Predictions of a model fitted to DFT for materials that may not exist.

Within ML-r2SCAN+rVV10, orthorhombic Ag2HgOI2(130) (Cmc21, orthorhombic) is found to have an ionization potential of 5.92 eV. Within ML-DFT-r2SCAN, orthorhombic GePoO3(001) (Pnma, orthorhombic) is found to have an ionization potential of 5.18 eV. orthorhombic AgZn3InS5(011) (C2221, orthorhombic) was studied in ML-r2SCAN+rVV10, where its ionization potential equals 6.12 eV. Within ML-DFT-r2SCAN, orthorhombic Lu2MgSe4(121) (Pnma, orthorhombic) is found to have an ionization potential of 5.98 eV. The (001) surface of LuPSe (Pnma) was studied in ML-DFT-r2SCAN, where its ionization potential equals 5.58 eV. hexagonal RbGd3F10(0001) (P63mc, hexagonal) was studied in ML-r2SCAN+rVV10, where its ionization potential equals 7.85 eV. Within ML-DFT-r2SCAN, rhombohedral Mg4ZnO5(10-10) (R3m, rhombohedral) is found to have an ionization potential of 5.47 eV. Within ML-r2SCAN+rVV10, triclinic Rb2Sb4O7(10-1) (P-1, triclinic) is found to have an ionization potential of 4.57 eV. The (11-20) surface of Ca3GaN3 (P63/m) was studied in ML-DFT-r2SCAN, where its ionization potential equals 3.10 eV. Within ML-r2SCAN+rVV10, the (2-10) surface of Y12Sn5S28 (P1) is found to have an ionization potential of 5.86 eV. Within ML-r2SCAN+U, monoclinic C4H8N2O3(102) (P21, monoclinic) is found to have an ionization potential of 6.08 eV. Within ML-DFT-r2SCAN, cubic cobalt(II) oxide(331) (Fm-3m, cubic) is found to have an ionization potential of 4.19 eV.